Calculated results with some random noise added

With approximate HSE06, we obtain for a nearest-neighbor pair of N at an O site and substitutional F on the O sublattice in ZrSiO4 (I41/amd) (remark: the host may rearrange around F_O–N_O(-2)) a ε(0/-2) above the valence band maximum of 5.7 eV.
Calculations on a nearest-neighbor pair of a missing O atom and N at an O site in cubic Y2O3 (Ia-3) with approximate HSE06 (remark: N_O–v_O(+5) may not be converged) yield an association energy for N_O(+3) + v_O(+2) → N_O–v_O(+5) of -0.8 eV.
With approximate HSE06, we obtain for the 1NN complex of the C-on-O substitution with the Ti_Hf substitutional defect in monoclinic HfO2 (P21/c) (remark: C_O–Ti_Hf(+6) may not be converged; the host may rearrange around C_O(+6); C_O(+6) may not be converged) a binding energy with the Fermi level at the host's own trapped hole's level of 0.57 eV.
With approximate HSE06, we obtain for the 1NN complex of the As_N substitutional defect with the V_N defect in wurtzite GaN (P63mc) a pair binding energy at total charge 0 of 0.76 eV.